Properties predicted by machine learning for materials that may not exist

a film of crystalline BeMn on a-ZrO₂, with 4.5 interfacial O atoms per nm² was studied in ML-r²SCAN (remark: a learned potential made the glass; this method failed a lab check), where its effective work function equals 4.0 eV.

Within ML-r²SCAN, a film of IrSb on a-ZrO₂ (remark: a learned potential made the glass; this method failed a lab check) is found to have an effective work function of 4.7 eV.

a film of Zn₃Sn on a-HfSiO₄, with 4.5 interfacial O atoms per nm² was studied in ML-r²SCAN (remark: a learned potential made the glass; this method failed a lab check), where its effective work function equals 4.8 eV.

Within ML-r²SCAN, a film of largely disordered Zn₃Os on a-Al₂O₃ (remark: a learned potential made the glass; this method failed a lab check) is found to have an effective work function of 4.0 eV.

a film of crystalline Nb₃AlN₄ on a-HfO₂ was studied in ML-r²SCAN (remark: a learned potential made the glass; this method failed a lab check), where its effective work function equals 4.0 eV.

Within ML-r²SCAN, a film of crystalline ZnWC₂ on a-HfO₂, with 2 interfacial O atoms per nm² (remark: a learned potential made the glass; this method failed a lab check) is found to have an effective work function of 4.3 eV.

Within ML-r²SCAN, a film of BaHf on a-SiO₂ (remark: a learned potential made the glass; this method failed a lab check) is found to have an effective work function of 2.8 eV.

Within ML-r²SCAN, W3Ga on amorphous ZrO2 (remark: a learned potential made the glass; this method failed a lab check) is found to have an effective work function of 4.1 eV.

a film of crystalline Mo₃AlC₄ on a-HfO₂ was studied in ML-r²SCAN (remark: a learned potential made the glass; this method failed a lab check), where its effective work function equals 4.0 eV.

a film of Pt₃Cr on a-ZrO₂ was studied in ML-r²SCAN (remark: a learned potential made the glass; this method failed a lab check), where its effective work function equals 4.8 eV.

Within ML-r²SCAN, a film of PbSi₃ on a-Al₂O₃ (remark: a learned potential made the glass; this method failed a lab check) is found to have an effective work function of 4.3 eV.

a film of crystalline Mo₃RhC₄ on a-Al₂O₃, with 2 interfacial O atoms per nm² was studied in ML-r²SCAN (remark: a learned potential made the glass; this method failed a lab check), where its effective work function equals 4.3 eV.

Within ML-r²SCAN, a film of Zn₃Cd on a-HfSiO₄ (remark: a learned potential made the glass; this method failed a lab check) is found to have an effective work function of 4.0 eV.

a film of crystalline Ru₃Hf on a-HfO₂ was studied in ML-r²SCAN (remark: a learned potential made the glass; this method failed a lab check), where its effective work function equals 4.2 eV.

a film of crystalline Ta₃Lu on a-ZrO₂, with 7 interfacial O atoms per nm² was studied in ML-r²SCAN (remark: a learned potential made the glass; this method failed a lab check), where its effective work function equals 3.6 eV.

Within ML-r²SCAN, a film of crystalline LaAlC₂ on a-HfO₂, with 4.5 interfacial O atoms per nm² (remark: a learned potential made the glass; this method failed a lab check) is found to have an effective work function of 3.5 eV.

Within ML-r²SCAN, a film of Bi₃W on a-ZrO₂ (remark: a learned potential made the glass; this method failed a lab check) is found to have an effective work function of 4.3 eV.

a film of largely disordered LuNi on a-Al₂O₃, with 7 interfacial O atoms per nm² was studied in ML-r²SCAN (remark: a learned potential made the glass; this method failed a lab check), where its effective work function equals 3.4 eV.

a film of AlV on a-ZrO₂, with 7 interfacial O atoms per nm² was studied in ML-r²SCAN (remark: a learned potential made the glass; this method failed a lab check), where its effective work function equals 3.8 eV.

crystalline Hf3TaN4 on amorphous HfO2 was studied in ML-r²SCAN (remark: a learned potential made the glass; this method failed a lab check), where its effective work function equals 4.4 eV.

Re3Be on amorphous Al2O3 was studied in ML-r²SCAN (remark: a learned potential made the glass; this method failed a lab check), where its effective work function equals 4.1 eV.

a film of largely disordered Be₃Sc on a-ZrO₂ was studied in ML-r²SCAN (remark: a learned potential made the glass; this method failed a lab check), where its effective work function equals 3.6 eV.

Within ML-r²SCAN, a film of crystalline Ir₃YN₄ on a-ZrO₂, with 7 interfacial O atoms per nm² (remark: a learned potential made the glass; this method failed a lab check) is found to have an effective work function of 4.9 eV.

Within ML-r²SCAN, a film of largely disordered ScHf on a-HfO₂, with 2 interfacial O atoms per nm² (remark: a learned potential made the glass; this method failed a lab check) is found to have an effective work function of 3.4 eV.